formula, symmetry, system, functional, remark, result
InAsO3, R-3, temperature: 300, ML-r²SCAN+rVV10, -, mean lattice thermal conductivity with one isotope of each element at 300 K by the Boltzmann equation in r2SCAN 11 W/(m K)
Ra3Er2O5Cl2, I4/mmm, -, ML-GW (G0W0 from r²SCAN), 4f levels left out, predicted band gap 5.8 eV
amorphous Hf43Al29Ta19Zr9 oxide, -, -, ML-r²SCAN+rVV10, a learned potential made the glass, Young's modulus 139 GPa
Ac3Ag2GeAsS6 (01-15), R3c, -, ML-r2SCAN, -, ionization potential 4.8 eV
barium strontium titanium oxide BaSr3Ti4O12, I4mm, "O vacancy diffusion, ion charge: -2, path: the easiest", ML-r²SCAN on a learned potential's paths, -, migration barrier 0.5 eV
GaB2P3, Cc, "V on B's site, in the growth that favours it most", ML-r²SCAN with HSE06 band edges, further charges may be stable, formation energy with Fermi level in mid gap 2.3 eV
La6PdSi2C, P21/c, -, ML-r2SCAN, -, predicted band gap 0.0 eV
intermetallic BaCu2In (10-10), P6_3/mmc, -, ML-r2SCAN, -, surface energy 0.8 J/m²
ScO(NO3), P2_1/c, -, ML-HSE06, -, predicted band gap 4.9 eV
calcium tin nitride Ca5Sn2N6, C2/m, (20-3) surface plane, ML-r2SCAN, -, surface energy 0.9 J/m²
Zr0.57La0.18Ti0.14Si0.11O1.91 glass, -, -, ML-r²SCAN with HSE06's shift, a learned potential made the glass; this method failed a lab check, predicted Tauc gap 4.6 eV
GaAs/Al0.125Ga0.875As on AlSb(001), -, -, ML-HSE06 with spin–orbit coupling, this method failed a lab check, electron barrier from the first layer into the second 0.1 eV
Pt6GeC3, P21/m, -, ML-r2SCAN, -, bulk modulus 214 GPa
P63/mmc Ti2GaN(0001) on F-43m AlAs(110), -, -, ML-r²SCAN+rVV10, this method failed a lab check, work of separation 2.9 J/m²
yttrium indium oxide YIn3O3, I4_132, (310) surface plane, ML-r2SCAN, -, work function 3.7 eV
Li6Al12In12Sb3P23, P2_1/c, -, ML-r²SCAN+rVV10, -, formation energy -0.5 eV per atom
intermetallic LiHfSn (001), P4/nmm, -, ML-r2SCAN, -, work function 3.4 eV
junction between In0.125Al0.125Ga0.75N and Mg0.3125Zn0.6875O on AlN(0001), -, -, ML-HSE06 with spin–orbit coupling, this method failed a lab check, electron barrier from the first layer into the second 0.3 eV
"silicon magnesium oxynitride glass (Mg/(Si+Mg) = 0.1, N/(N+O) = 0.3)", -, -, ML-HSE06, a learned potential made the glass, predicted gap with tail states 4.6 eV
NaYS2 (sodium yttrium sulfide), R-3m, Zr_Y center, ML-r²SCAN+rVV10 with HSE06 band edges, further charges may be stable, transition level above valence band (+1/0) 2.6 eV
K3Ga2(PO4)3, Pm, -, ML-r2SCAN, -, mean lattice thermal conductivity with one isotope of each element at 300 K by the Boltzmann equation in r2SCAN 1.0 W/(m K)
junction between In0.8125Ga0.1875As and In0.75Al0.25P on In0.8125Al0.1875As(001), -, -, ML-HSE06 with spin–orbit coupling, this method failed a lab check, electron barrier from the first layer into the second 0.8 eV
lutetium yttrium carbide Lu2YC, P-3m1, (10-10) surface plane, ML-r2SCAN, -, work function 3.0 eV
Ga2Si3Ni3Rh4O18, Pc, -, ML-r2SCAN, -, formation energy -1.8 eV per atom